monoclinic CuTe(PO4)2 [P21/m, #11] by ML-r2SCAN+U → Debye velocity 2.75 km/s
tetragonal RhBi2O4Te [P4/mmm, #123] by ML-r2SCAN → Debye velocity 2.33 km/s
cubic Ra2PtLuO6 [Fm-3m, #225] by ML-r2SCAN → Debye velocity 3.14 km/s
rhombohedral C6MnSe10 [R-3m, #166] by ML-r2SCAN+rVV10 → Debye velocity 1.80 km/s
orthorhombic CuMgSbS4 [Imma, #74] by ML-r2SCAN → Debye velocity 3.33 km/s
tetragonal Ga2Mo3O12 [P-421m, #113] by ML-r2SCAN → Debye velocity 3.20 km/s
tetragonal MnPt2Sc [I4/mmm, #139] by ML-r2SCAN → Debye velocity 2.47 km/s
TiPt4In3 [I4/mmm] by ML-r2SCAN → Debye velocity 2.17 km/s
tetragonal Yb2Bi2Ti2OF2 [I4/mmm, #139] by ML-r2SCAN → Debye velocity 2.34 km/s
orthorhombic ordered RhSn0.5Si0.5 [Pmmn, #59] by ML-r2SCAN → Debye velocity 3.09 km/s
cubic Ti2Mn5Al3IrRu [F-43m, #216] by ML-r2SCAN → Debye velocity 3.72 km/s
orthorhombic Ta8TiC4 [Amm2, #38] by ML-r2SCAN → Debye velocity 3.43 km/s